A fitted model's guesses for materials that may not exist (not calculations)

Calculations on a-In55As37Se8 with ML-r²SCAN+rVV10 (remark: a learned potential made the glass) yield a ρ of 6.33 g cm⁻³.
Calculations on a-SiO2-La2O3-Al2O3 (14.8 mol% La2O3 and 14.2 mol% Al2O3, balance SiO2) with ML-r²SCAN+rVV10 (remark: a learned potential made the glass) yield a ρ of 3.53 g cm⁻³.